crystal  symmetry  method  energy of formation [eV per atom]
Nb5Mo4Co  P4/mmm  ML-GGA-PBEsol  -0.10